# Approximate values from a learned model

Formula; Symmetry; Theory; Net moment [μB/atom]
Ra2CdAl2N4; C2/c; ML-DFT-r2SCAN; 0.000